Be$_{2}$TeS in P2/c was studied in ML-r2SCAN meta-GGA, where its high-frequency dielectric constant ε$_{∞}$ (r2SCAN) equals 5.89.